Task: estimate the ML-r2SCAN+rVV10 result for amorphous Ta51H49 at 2.065 g/cm³ (remark: a learned potential made the glass).
Answer: formation energy 0.01 eV atom⁻¹